Estimates, from a fitted model

# ML-estimated bulk modulus K [gigapascals]; ML-estimated melting temperature T_m [K]; ML-estimated energy of formation [eV atom⁻¹]; ML-estimated Debye temperature θ_D [kelvins]; ML-estimated thermal conductivity k [W/(m K)]
Co4ScS8: 102 1426 -0.80 430 4.1
Ba2NiSeO6: 92 1639 -2.1 350 2.5
Ti0.75Zr2.25Sb0.92: 102 1884 -0.62 230 10
FeMg2F6: 99 1365 -3.4 560 4.1
NaPSi2O6: 58 1050 -2.8 510 2.8
RbSbO3: 68 1679 -1.8 340 3.9
CaAl3.96Bi0.04O7: 123 2137 -3.5 590 5.7
AgNi2RbF6: 73 1135 -2.2 330 1.8
KFe2P2 (I4/mmm): 48.8 1409 -0.56 340 6.9
Fe0.21Pt0.79: 255 1639 -0.17 260 18
Ru2AgBr6Cl: 20.0 597 -0.50 140 0.77
Sr2Co0.49Fe0.51Te0.9O6: 144 1706 -2.3 410 2.5
Mn3Er2CaC2O13: 134 1576 -2.6 450 2.2
CoCaO2: 109 1906 -2.3 440 4.7
BaCe0.9Y0.1O2.925: 107 2167 -3.5 370 2.7
As2Cu5O10 (P21/c): 71 1237 -1.1 380 3.8
Mg0.99Mn0.01O2Li2 (P-3m1): 103 1791 -2.5 850 15
vanadium digermanide (VGe2): 135 1442 -0.17 490 10
La3Ni2O6.394Cl0.556: 128 1910 -2.8 380 2.4
Mn2Ni0.63Co1.37P2: 138 1422 -0.61 470 4.7
Ga8WSc2: 98 1316 -0.41 340 24
TeS3: 14.3 527 0.00 170 1.6
NiPtFe: 208 1632 -0.19 320 65
SeCuGe3: 60 777 -0.12 260 11